Estimates from a network trained on simulations for materials that may not exist (not first-principles results).

[ML-r2SCAN+rVV10] B₂Ge₂Rb₂Se₉Zn in C2, temperature: 300 K: isotopically pure lattice thermal conductivity = 0.7 W/(m K)